Surrogate-model predictions

ML-r2SCAN+rVV10 predicts that the PtSn2 (110) [Fm-3m]/La3TaO7 (001) [Cmcm] interface (remark: this method failed a lab check: work of separation) has an interface separation energy of 0.77 J m⁻².

ML-r2SCAN+rVV10 gives the Cu3Al (100) [Pmmn]/dicalcium silicate (110) [Pnma] interface (remark: this method failed a lab check: work of separation) an interface separation energy of 0.64 J m⁻².

ML-r2SCAN+rVV10 predicts that indium (101) in contact with lithium aluminate (100) (γ-LiAlO2 structure) (remark: this method failed a lab check: a work of adhesion's change between two substrates) has a work of interfacial separation per unit area of 0.36 J m⁻².

ML-r2SCAN+rVV10 gives the nickel monoboride (010) [Cmcm]/scandium trialuminide (111) [Pm-3m] interface an interface separation energy of 2.95 J m⁻².

ML-r2SCAN+rVV10 predicts that the dimolybdenum carbide (010) [Pbcn]/chromium tetraboride (100) [Pnnm] interface has an interface separation energy of 5.69 J m⁻².

ML-r2SCAN+rVV10 gives the YPt3 (100) [Pm-3m]/cesium fluoride (110) [Fm-3m] interface (remark: this method failed a lab check: work of separation) an interface separation energy of 0.97 J m⁻².

ML-r2SCAN+rVV10 gives the PtTe (0001) [R-3m]/YNi2 (100) [Fd-3m] interface an interface separation energy of 2 J m⁻².

ML-r2SCAN+rVV10 predicts that the nickel germanide (011) [Pnma]/iron platinum (001) [P4/mmm] interface has an interface separation energy of 3.05 J m⁻².

ML-r2SCAN+rVV10 predicts that the copper (100) [Fm-3m]/zirconium monogermanide (001) [Pnma] interface has an interface separation energy of 2.46 J m⁻².

ML-r2SCAN+rVV10 predicts that P63/mmc Zn(10-10) on Fm-3m NiSi2(111) has an interface separation energy of 1.67 J m⁻².

ML-r2SCAN+rVV10 predicts that P63/mmc Ti2GaC(0001) on P-4m2 HgCdTe2(100) [zincblende (110)] (remark: this method failed a lab check: work of separation) has an interface separation energy of 2.67 J m⁻².

ML-r2SCAN+rVV10 predicts that the cobalt(II,III) oxide (111) [Fd-3m]/alumina (100) [C2/m] interface has an interface separation energy of 0.85 J m⁻².